Estimates, from a fitted model

Columns: ML-estimated bandgap [eV]; ML-estimated volume per atom [Å³]; ML-estimated θ_D [kelvins]; ML-estimated energy of formation [eV per atom]
CsGa5Fe4Se12 (cesium gallium iron selenide) 1.42 25.0 208 -0.73
Tl3Sn2Bi3Se10S 0.76 28.6 150 -0.39
Cs0.0445Cu0.2525Ag0.736In1.011Te1.956 0.96 32.0 166 -0.32
Tl6TeI4 (P4/mnc) 1.77 37.8 97.2 -0.53
CsCe2AgSe4 (cesium cerium silver selenide) 1.65 30.5 173 -1.74
TlIn3Te5 (thallium indium telluride) 1.08 34.5 143 -0.40
Mg0.85Fe0.15GeF6 (#148) 5.02 12.17 414 -3.08
Zn0.97Mn0.03S 3.61 19.86 337 -1.05
In0.7Dy0.3AsO4 3.99 13.26 393 -1.99
KGaSb2Se7 1.67 28.9 163 -0.49
Tm2(OCl2)3 3.57 22.8 196 -2.10
GaLiS4Zn2 3.72 19.83 352 -1.14
EuMg2As2 1.17 24.5 305 -1.11
TlLi0.1Ag0.9Te (thallium lithium silver telluride) 0.65 27.9 118 -0.25
SnSe1.25S0.75 1.48 24.7 195 -0.47
K2BaP1.99As0.01S6 3.95 26.7 205 -1.25